Estimates, from a fitted model

ML-estimated bandgap [electron volts]
Na2LiBO3 = 5.5
KCl0.1I0.9 = 6.0
Sr3.6Ba0.4Re2NiO12 = 2.1
In3S3.6Se0.4 = 1.8
Ag8HfEuBa3S10 = 1.6
NaNb0.94Ta0.06Se2O7 (Cmc21) = 3.7
Y0.796Sc0.1791Fe0.0199Eu0.005PO4 = 5.3
Ga0.8Hg0.1Sb0.9Te0.2 = 0.62
K0.3Ag0.7AlS2 = 3.1
KH0.05F0.95 = 10.2
CrMnK3Se8 = 1.1
GaTe0.67Se0.33 = 1.6
Cu3As0.09Sb0.91S4 = 0.9
Ta2Cs5S4Cl9 = 2.7
Ho6Si3Br2O16 = 5.5
Ba2Nd0.02La0.98Cu3S6.92 = 1.4
K2Si2Hg3S8 = 2.9
Na0.02K0.98Ho2CuSe4 = 1.7
Dy0.7La0.3Fe3B4O12 = 2.6
Mg5.8MnSn0.2O8 = 3.4
Cr5TlTe8 = 0.18
Se2VNiO6 = 2.5
RbGdZnSe3 = 2.9
H3SrMnN3 = 1.8